Learned estimates of DFT results (not calculations).

We ran ML-DD-RSH-CAM on cadmium-site aluminum in strontium cadmium arsenide (SrCd2As2) (P-3m1) (remark: further charges may be stable) and found that its trap level Et − Ev (+/0) is 1.04 eV.

We ran ML-r²SCAN with HSE06 band edges on strontium-site magnesium in strontium samarium oxide (SrSm2O4) (Cmcm) (remark: further charges may be stable; 4f levels left out) and found that its trap level Et − Ev (+/0) is 0.86 eV.

When As on Ga's site in InGa2As3 (Cc) is calculated with ML-r²SCAN+rVV10 with HSE06 band edges (remark: further charges may be stable), the trap level Et − Ev (+/0) is 0.75 eV.

When zinc on the calcium site in calcium zinc oxide (Ca2ZnO3) (Pnma) is calculated with ML-r²SCAN with HSE06 band edges (remark: further charges may be stable), the trap level Et − Ev (+/0) is 0.66 eV.

We ran ML-r²SCAN+rVV10 with HSE06 band edges on a chlorine-site vacancy in CuAlCOCl4 (P-1) (remark: further charges may be stable) and found that its trap level Et − Ev (+/0) is 2.59 eV.

We ran ML-HSE06 hybrid DFT on copper-site magnesium in Cu2CdGeTe2Se2 (Fmm2) (remark: further charges may be stable) and found that its trap level Et − Ev (+/0) is 0.61 eV.

We ran ML-DD-RSH-CAM on Sn on In's site in AgIn5S8 (F-43m) (remark: further charges may be stable) and found that its trap level Et − Ev (+/0) is 1.23 eV.

We ran ML-r²SCAN with HSE06 band edges on the sodium self-interstitial in silver sodium beryllium selenide (Ag2Na4Be2Se5) (P42/mnm) (remark: further charges may be stable) and found that its trap level Et − Ev (+/0) is 2.25 eV.

When zirconium-site niobium in calcium yttrium zirconium oxide (CaY2ZrO6) (R3) is calculated with ML-HSE06 hybrid DFT (remark: further charges may be stable), the trap level Et − Ev (+/0) is 4.38 eV.

When hafnium-site chromium in hafnium iron ruthenium germanide (HfFeRuGe) (F-43m) is calculated with ML-r²SCAN with HSE06 band edges (remark: further charges may be stable), the trap level Et − Ev (+/0) is 0.17 eV.

We ran ML-HSE06 hybrid DFT on scandium-site zirconium in scandium indium sulfide (ScInS3) (Cmc21) (remark: further charges may be stable) and found that its trap level Et − Ev (+/0) is 2.02 eV.

When a silicon-site vacancy in Ba2SiP2 (P21/c) is calculated with ML-HSE06 hybrid DFT (remark: further charges may be stable), the trap level Et − Ev (+/0) is 0.50 eV.